monolayer MoSi2N4 on Ti3C2Cl2 | ML-r2SCAN+rVV10 | unrelaxed W_sep 0.29 J/m^2
1L-SnO contacted by Pd(110) | ML-r2SCAN+rVV10 | unrelaxed W_sep 2.58 J/m^2
1L-WSi2N4 contacted by TiN(110) | ML-r2SCAN+rVV10 | unrelaxed W_sep 0.68 J/m^2
monolayer GeSe on Sn(101) | ML-r2SCAN+rVV10 | unrelaxed W_sep 0.51 J/m^2
1L-HfSe2 contacted by NbSe2 | ML-r2SCAN+rVV10 | unrelaxed W_sep 0.26 J/m^2
1L-GeSe contacted by TiC(100) | ML-r2SCAN+rVV10 | unrelaxed W_sep 0.90 J/m^2
1L-GaSe contacted by Au(110) | ML-r2SCAN+rVV10 | unrelaxed W_sep 0.59 J/m^2
1L-BiOI contacted by TiS2 | ML-r2SCAN+rVV10 | unrelaxed W_sep 0.23 J/m^2
monolayer GaTe on As(01-12) | ML-r2SCAN+rVV10 | unrelaxed W_sep 0.28 J/m^2
1L-h-BN contacted by HfSiS | ML-r2SCAN+rVV10 | unrelaxed W_sep 0.28 J/m^2
1L-SnSe2 contacted by As(01-12) | ML-r2SCAN+rVV10 | unrelaxed W_sep 0.35 J/m^2
monolayer Bi2Se3 on Sc(0001) | ML-r2SCAN+rVV10 | unrelaxed W_sep 5.70 J/m^2
1L-SnS2 contacted by Pd(110) | ML-r2SCAN+rVV10 | unrelaxed W_sep 1.96 J/m^2
1L-InSe contacted by Ir(110) | ML-r2SCAN+rVV10 | unrelaxed W_sep 2.06 J/m^2
1L-antimonene contacted by Ti(0001) | ML-r2SCAN+rVV10 | unrelaxed W_sep 2.21 J/m^2
monolayer ZrS2 on Au(100) | ML-r2SCAN+rVV10 | unrelaxed W_sep 0.73 J/m^2
1L-WSi2N4 contacted by TaSe2 | ML-r2SCAN+rVV10 | unrelaxed W_sep 0.31 J/m^2
monolayer HfS2 on Hf(0001) | ML-r2SCAN+rVV10 | unrelaxed W_sep 2.71 J/m^2
1L-GeSe contacted by Zn(10-10) | ML-r2SCAN+rVV10 | unrelaxed W_sep 0.56 J/m^2
1L-arsenene contacted by Pb(111) | ML-r2SCAN+rVV10 | unrelaxed W_sep 0.41 J/m^2
monolayer WSSe (S side down) on HfTe2 | ML-r2SCAN+rVV10 | unrelaxed W_sep 0.26 J/m^2
monolayer GaTe on MoSi2(110) | ML-r2SCAN+rVV10 | unrelaxed W_sep 0.81 J/m^2
1L-BiOCl contacted by AuIn2(111) | ML-r2SCAN+rVV10 | unrelaxed W_sep 0.27 J/m^2
1L-Bi2Te3 contacted by Ag(100) | ML-r2SCAN+rVV10 | unrelaxed W_sep 0.82 J/m^2